| Formula | Space group | Case | Method | Remark | Result |
|---|---|---|---|---|---|
| Rh3Pt3Sn3Y4La2 | F-43m, No. 216 | - | ML-DFT-r2SCAN | - | rms Fermi velocity 2.7 ×10⁵ m/s |
| Mg3Te2O6I2 | P-1, No. 2 | - | ML-r²SCAN+SOC | - | r2SCAN gap with the coupling 3.2 eV |
| cesium yttrium mercury hydride (Cs2YHgH7) | P2_1/m, No. 11 | - | ML-DFT-r2SCAN | - | predicted least direct gap 3.2 eV |
| Sr2Rh5Si3 | Ibam | - | ML-DFT-r2SCAN | - | resistivity times mean free path along best axis 20 ×10⁻¹⁶ Ω m² |
| InCo2GeO6 | R3, No. 146 | - | ML-r²SCAN+U | - | magnetisation 0.09 T |
| In2Cu2PdNiAu2 | P-4m2, No. 115 | - | ML-DFT-r2SCAN | - | interband ε2 (2 eV) 11 |
| InY2H3O6 | I-4, No. 82 | - | ML-r²SCAN shifted to the HSE06 gap | - | refractive index at long wavelengths 1.8 |
| NiCrTiNd2O9 | F-43m, No. 216 | - | ML-r²SCAN+U and HSE06 | - | largest shear d 11 pC/N |
| Mg12AlP2Pt | R-3, No. 148 | - | ML-DFT-r2SCAN | - | interband ε2 (1 eV) 38 |
| AlGa3Au2S2 | P3m1 | - | ML-DFT-r2SCAN | - | least unscreened plasma energy over polarisations 1.6 eV |
| aluminum technetium antimonide (Al3TcSb8) | R-3, No. 148 | - | ML-r²SCAN+rVV10 | - | interband ε2 (3 eV) 24 |
| magnesium neptunium iodide (MgNpI6) | R-3, No. 148 | - | ML-r²SCAN+rVV10 | - | density 5.5 g/cm³ |
| CaSbSe2F | P4/nmm, No. 129 | - | ML-r²SCAN+rVV10 | - | cohesive energy with spin-orbit coupling 4.1 eV/atom |
| Bi2SeS2 | Immm | - | ML-r²SCAN+rVV10 and r²SCAN | - | total infrared intensity 5291 km/mol |
| RuTbPO | P4/nmm, No. 129 | - | ML-DFT-r2SCAN | - | Young's modulus 148 GPa |
| sodium beryllium phosphide (Na4BeP2) | R-3m, No. 166 | V_{P} | ML-DD-RSH-CAM | further charges may be stable | transition level below conduction band (0/-1) 0.1 eV |
| Zr-Al-Pt compound Zr2Al2Pt | I4/mmm, No. 139 | - | ML-DFT-r2SCAN | - | lowest plasma frequency 2.8 eV |
| mercury(I) tungstate | I-4, No. 82 | - | ML-r²SCAN+rVV10 and r²SCAN | - | electron polaron mass 1.2 m_e |
| Ca-Au-Ag compound Ca3Au8Ag | R3m, No. 160 | - | ML-DFT-r2SCAN | - | states at the Fermi level 0.36 per eV per atom |
| Rh3Pt4Cu6Ti3Sc2 | C2, No. 5 | - | ML-DFT-r2SCAN | - | mean sound speed 2.7 km/s |
| Ni-Au-Ga compound Ni3Au2Ga8 | Cmmm, No. 65 | - | ML-DFT-r2SCAN | - | resistivity times mean free path along best axis 10 ×10⁻¹⁶ Ω m² |
| copper tantalum sulfide (CuTaS4) | C2/m, No. 12 | - | ML-r²SCAN+rVV10 | - | least unscreened plasma energy over polarisations 0.6 eV |
| yttrium nickel silicide (Y2Ni3Si5) | Ibam, No. 72 | - | ML-DFT-r2SCAN | - | elastic constant (C12) 101 GPa |
| disodium trititanate | P2_1/m, No. 11 | - | ML-r²SCAN+SOC | - | valence spin splitting coefficient α 0.000 eV Å |